Task: estimate the ML-r²SCAN result for Ca$_6$Fe$_6$As$_6$Pd$_7$ [P4/mmm].
Answer: interband ε2 (1 eV) 23.3